Calculated results with some random noise added

formula	case	functional	result
zinc-blende AlAs	Sc_Al–V_Al pair, q = -3	approximate r2SCAN	migration enthalpy (in all three dimensions) 2.22 eV
rhombohedral LaAlO3	+4 state of diffusing C interstitials	approximate r2SCAN	hopping barrier for long-range diffusion (within the (0 0 1) plane) 1.87 eV